Estimated by a model fitted to DFT

HfO2 [Pca21], As on O's site next to interstitial F by surrogate HSE06 → binding energy associated with As_O(+5) + F_i(-1) → As_O–F_i(+4) 2.24 eV